Formula	Symmetry	Case	Method	Remark	Result
monoclinic MgPd₂Ga intermetallic	C2/c	(001) surface	ML-r2SCAN	-	specific surface energy 1.25 J/m²
RhBi2	Pnnm	(310) surface	ML-r2SCAN	-	workfunction 4.27 eV
Y3Sc5CuTe3	C2/m	-	ML-HSE06	-	predicted E_gap 0.00 eV
BL CrSiTe₃	-	-	ML-r²SCAN+rVV10	this method failed a lab check	separation work 0.274 J/m²